Machine-learning estimates, not calculations

With ML-estimated HSE, we obtain for a complex of a vanadium interstitial and silver on the germanium site in zinc-blende Si0.5Ge0.5 (modeled as an ordered alloy) (remark: shallow levels aren't counted) a trap depth Ec − Et (2+/+) of 1.07 eV.
Calculations on Fe migration by the interstitial mechanism in Si (Fd-3m) (diamond-cubic, charge +2) with ML-estimated r2SCAN yield a hopping barrier for long-range diffusion of 0.75 eV.
With estimated HSE06, we obtain for Na at a site normally held by C as a nearest neighbour of S occupying one C site in diamond a binding energy (positive if they attract) (between neutral defects) of 7.33 eV.
Calculations on K on Mo's site next to Sb on Mo's site in 2H-MoS2 (P63/mmc) with ML-predicted HSE06 yield a fixed-charge binding energy for K_Mo(+1) + Sb_Mo(-1) → K_Mo–Sb_Mo(0) of 0.75 eV.
With ML-predicted HSE06, we obtain for a complex of La substituting for Zn and substitutional Si on the Ga sublattice in crystalline InGaZnO4, with Ga and Zn ordered in rows a binding energy (positive if they attract) (La_Zn(+1) + Si_Ga(+1) → La_Zn–Si_Ga(+2)) of -0.13 eV.
Calculations on Sc on Y's site next to Si on Y's site in C-type Y2O3 with ML-HSE06 yield a neutral complex dissociation energy of 0.25 eV.
With ML-predicted HSE06, we obtain for the C_O-La_Ga pair in β-Ga2O3 (remark: shallow levels aren't counted) a +2/+1 charge-state transition energy above the VBM of 2.45 eV.
With ML-predicted HSE06, we obtain for a niobium atom occupying a hafnium site paired with titanium at a hafnium site in monoclinic HfO2 (remark: shallow levels aren't counted) a 0/-1 thermodynamic level (from VBM) of 4 eV.
Calculations on the Se_C-C_i pair in 4H-SiC (P63mc) with estimated HSE06 (remark: shallow levels aren't counted) yield a 0/-1 level relative to the VBM of 3.06 eV.
With surrogate HSE06, we obtain for the first-neighbour pair formed by the Sc_Ga substitutional defect and the S-on-P substitution in zinc-blende GaP a binding energy of the +1 complex of 0.24 eV.
Calculations on the 0 state of Fe on interstitial sites in Y3Al5O12 (Ia-3d) (garnet) with ML-HSE06 yield a migration barrier of 0.49 eV.
Calculations on Ga on Si's site next to interstitial Cu in Si2N2O (Cmc21) with ML-HSE06 (remark: shallow levels aren't counted) yield a ε(+1/0) measured down from the conduction band edge of 5.18 eV.
With surrogate HSE06, we obtain for migration of interstitial N in Sc2O3 (Ia-3) (bixbyite, charge -1) an activation energy for migration of 1.61 eV.
With ML-predicted HSE06, we obtain for a V_O vacancy beside rhenium in place of one magnesium atom in rock-salt MgO a binding energy associated with Re_Mg(-1) + v_O(0) + e⁻ → Re_Mg–v_O(-2) of 1.17 eV.
Calculations on a N atom at an interstitial site beside Zr on the Si site in α-quartz SiO2 with estimated HSE06 yield a neutral complex dissociation energy of 0.42 eV.
With ML-estimated HSE06, we obtain for As on O's site next to Lu on In's site in bixbyite In2O3 an energy lowering upon pairing, As_O(+1) + Lu_In(0) → As_O–Lu_In(+1) of 0.04 eV.
With ML-estimated HSE06, we obtain for a complex of one Be atom in place of a host Zr atom and In occupying one Zr site at nearest-neighbour separation in ZrSiO4 (I41/amd) (remark: shallow levels aren't counted) a ε(-2/-3) above the valence band maximum of 1.72 eV.
Calculations on Al on Zr's site next to Zr on O's site in m-ZrO2 with estimated HSE06 yield a binding energy (positive if they attract) (Fermi level at the conduction band's bottom) of 1.05 eV.
Calculations on Mg on the Ga sublattice and Sr substituting for Ga side by side in zinc-blende GaAs (F-43m) with ML-estimated HSE06 (remark: shallow levels aren't counted) yield an energy of the -1/-2 transition above the valence band top of 0.48 eV.
Calculations on Fe on Zr's site next to interstitial Co in Hf0.5Zr0.5O2 in hafnia's polar orthorhombic form, with Hf and Zr in alternate (001) planes with ML-estimated HSE06 (remark: shallow levels aren't counted) yield an energy of the +1/0 transition below the conduction band bottom of 2.91 eV.
With ML-estimated HSE06, we obtain for interstitial vanadium diffusion in AlAs (aluminum arsenide) (neutral) a migration barrier of 1.51 eV.
Calculations on sodium at a calcium site paired with a sulfur atom occupying a fluorine site in fluorite CaF2 with estimated HSE06 (remark: shallow levels aren't counted) yield a -1/-2 thermodynamic level (from VBM) of 5.2 eV.
Calculations on the Nb-on-W substitution immediately neighbouring the P-on-W substitution in 2H-WS2 with ML-estimated HSE06 (remark: shallow levels aren't counted) yield a ε(0/-1) − E_V of 0.1 eV.
Calculations on a Be interstitial beside substitutional C on the N sublattice in wurtzite AlN with ML-predicted HSE06 (remark: shallow levels aren't counted) yield a E(+2/+1) − E_VBM of 0.04 eV.
Calculations on a complex of aluminum on the titanium site and a molybdenum atom occupying a titanium site in tetragonal SrTiO3 (I4/mcm) with ML-estimated HSE06 yield an equilibrium binding energy at mid-gap of 0.06 eV.
Calculations on the Ti_Si-Li_i pair in β-Si3N4 with estimated HSE06 (remark: shallow levels aren't counted) yield a transition level above valence band (-1/-2) of 5.44 eV.
Calculations on the N_P-Nb_In complex in zinc-blende InP with estimated HSE06 yield a Fermi-level-dependent binding energy at the conduction band's bottom of 0.34 eV.
With ML-predicted r2SCAN, we obtain for P(Nb) diffusing via V(Nb) in Nb (bcc) a migration barrier of 1.14 eV.
With ML-predicted HSE06, we obtain for Cl at an O site paired with a vacant Hf site in hafnon, HfSiO4 a complex binding energy with E_F at the valence band's top of 1.69 eV.
Calculations on Mg on Al's site next to Sc on Al's site in theta-Al2O3 with surrogate HSE06 yield a complex binding energy with E_F at mid-gap of 0.05 eV.
With ML-estimated HSE06, we obtain for a complex of magnesium in place of one gallium atom and substitutional sodium on the gallium sublattice in wurtzite GaN (remark: shallow levels aren't counted) a thermodynamic 0/-1 level above the valence band of 0.7 eV.
With estimated DFT (r2SCAN), we obtain for vanadium migration by the interstitial mechanism in LaAlO3 (R-3c) (rhombohedral, charge +2) a migration barrier of 1.95 eV.